Estimated by a model fitted to DFT

| compound | symmetry | system | functional | remark | location of ε(+2/0) above the valence band edge [eV] |
|---|---|---|---|---|---|
| monoclinic HfO2 | P21/c | Mg occupying one Hf site and Si occupying one O site on neighbouring sites | ML-estimated HSE06 | shallow levels aren't counted | 3.37 |